hexagonal Dy2Mn3Fe9P7 (P-6)
functional: ML-r²SCAN
ρ × λ (worst axis): 79 ×10⁻¹⁶ Ω m²

monoclinic Y4GaSbSe2 (P2/m)
functional: ML-r²SCAN+rVV10
ρ × λ (worst axis): 51 ×10⁻¹⁶ Ω m²

rhombohedral La3MgFe8 (R3m)
functional: ML-r²SCAN
ρ × λ (worst axis): 34.0 ×10⁻¹⁶ Ω m²

orthorhombic YbAu3 (Pmmn)
functional: ML-r²SCAN
ρ × λ (worst axis): 19.1 ×10⁻¹⁶ Ω m²

orthorhombic SrCo2Ti9 (Cmmm)
functional: ML-r²SCAN
ρ × λ (worst axis): 43.6 ×10⁻¹⁶ Ω m²

monoclinic Mn5S6 (C2/m)
functional: ML-r²SCAN
ρ × λ (worst axis): 54 ×10⁻¹⁶ Ω m²

monoclinic Pt2Bi3Sn (P21)
functional: ML-r²SCAN+rVV10
ρ × λ (worst axis): 31.7 ×10⁻¹⁶ Ω m²

Ta3TiMn3Mo (Immm)
functional: ML-r²SCAN
ρ × λ (worst axis): 20.6 ×10⁻¹⁶ Ω m²

tetragonal Y5P2Cu2Ag (P4/mbm)
functional: ML-r²SCAN
ρ × λ (worst axis): 41.9 ×10⁻¹⁶ Ω m²

orthorhombic Zr2ScCu4Ni3Ag (Immm)
functional: ML-r²SCAN
ρ × λ (worst axis): 24.0 ×10⁻¹⁶ Ω m²

trigonal Sc6Ni2Rh6Pb3 (P3m1)
functional: ML-r²SCAN
ρ × λ (worst axis): 36.5 ×10⁻¹⁶ Ω m²

tetragonal Ni9InSn2 (P4/mmm)
functional: ML-r²SCAN
ρ × λ (worst axis): 27.6 ×10⁻¹⁶ Ω m²

monoclinic Cu2AlSe2S (Cc)
functional: ML-r²SCAN
ρ × λ (worst axis): 33.9 ×10⁻¹⁶ Ω m²

tetragonal URu2Pt (P4/mmm)
functional: ML-r²SCAN
ρ × λ (worst axis): 11.2 ×10⁻¹⁶ Ω m²

monoclinic Pd6NiCu5 (P2/m)
functional: ML-r²SCAN
ρ × λ (worst axis): 16.3 ×10⁻¹⁶ Ω m²

orthorhombic SrMnIn4 (Pmma)
functional: ML-r²SCAN
ρ × λ (worst axis): 36.4 ×10⁻¹⁶ Ω m²

hexagonal Sr2Ti3Al11Pd2Au3 (P63/mmc)
functional: ML-r²SCAN
ρ × λ (worst axis): 60 ×10⁻¹⁶ Ω m²

hexagonal Mg15Cu (P-6m2)
functional: ML-r²SCAN
ρ × λ (worst axis): 14.3 ×10⁻¹⁶ Ω m²

orthorhombic Mg3Ni4P4 (Immm)
functional: ML-r²SCAN
ρ × λ (worst axis): 24.2 ×10⁻¹⁶ Ω m²

monoclinic Au3Mg4 (C2/m)
functional: ML-r²SCAN
ρ × λ (worst axis): 15.7 ×10⁻¹⁶ Ω m²

orthorhombic Ti2BiN (Cmcm)
functional: ML-r²SCAN
ρ × λ (worst axis): 31.9 ×10⁻¹⁶ Ω m²

Ta3Zr2N4 (P-3m1)
functional: ML-r²SCAN+rVV10
ρ × λ (worst axis): 15.5 ×10⁻¹⁶ Ω m²

orthorhombic Nd2Au3Ge5 (Ibam)
functional: ML-r²SCAN
ρ × λ (worst axis): 51 ×10⁻¹⁶ Ω m²

Mg3Ga6Cu7SnPt12 (I-4)
functional: ML-r²SCAN
ρ × λ (worst axis): 21.3 ×10⁻¹⁶ Ω m²

hexagonal Mg2PdCu3 (P63/mmc)
functional: ML-r²SCAN
ρ × λ (worst axis): 12.8 ×10⁻¹⁶ Ω m²

trigonal CoPtSbO6 (P-31c)
functional: ML-r²SCAN+U
ρ × λ (worst axis): 53 ×10⁻¹⁶ Ω m²

tetragonal ScHf2P2 (P4/mbm)
functional: ML-r²SCAN
ρ × λ (worst axis): 38.3 ×10⁻¹⁶ Ω m²

tetragonal Fe5PdRu4 (P4/mmm)
functional: ML-r²SCAN
ρ × λ (worst axis): 38.2 ×10⁻¹⁶ Ω m²

orthorhombic nickel arsenic sulfide (Pmn21)
functional: ML-r²SCAN
ρ × λ (worst axis): 18.2 ×10⁻¹⁶ Ω m²

tetragonal Y2PdGa3Al4 (P-4m2)
functional: ML-r²SCAN
ρ × λ (worst axis): 55 ×10⁻¹⁶ Ω m²

orthorhombic Fe2CoPt (Pmmm)
functional: ML-r²SCAN
ρ × λ (worst axis): 12.7 ×10⁻¹⁶ Ω m²

tetragonal Fe2Co3Cu9Ag2 (P4/mmm)
functional: ML-r²SCAN
ρ × λ (worst axis): 15.7 ×10⁻¹⁶ Ω m²